Output of a DFT surrogate for possibly hypothetical materials

We ran ML-r2SCAN with HSE06 band edges on a lanthanum substitutional on calcium (La_Ca) in olivine-type Ca2SiS4 (in the growth that favours it most) (remark: further charges may be stable) and found that its formation energy ΔEf with the Fermi level at the center of the bandgap is 0.30 eV.

We ran ML-r2SCAN with HSE06 band edges on a chlorine substitutional on oxygen (Cl_O) in ScAlO3 (Pnma, No. 62) (in the growth that favours it most) (remark: further charges may be stable) and found that its formation energy ΔEf with the Fermi level at the center of the bandgap is 2.60 eV.

When the rubidium vacancy (V_Rb) in Rb2Se (Fm-3m, No. 225) (in the growth that favours it most) is calculated with ML-r2SCAN+rVV10 with HSE06 band edges (remark: further charges may be stable), the formation energy ΔEf with the Fermi level at the center of the bandgap is 0.86 eV.

We ran an ML model of the study of a defect (r2SCAN, against HSE06's band edges) on an iron interstitial defect (Fe_i) in DyNbO4 (I4_1/a, No. 88) (remark: further charges may be stable) and found that its mid-gap defect formation energy in the most favourable chemical-potential limit is 1.61 eV.